Estimates for ideal, clean interfaces

a film of Ti2GaC(0001) on Ir2Si(001) was studied in ML-predicted r²SCAN+rVV10, where its work of separation per unit area equals 5.37 J/m^2.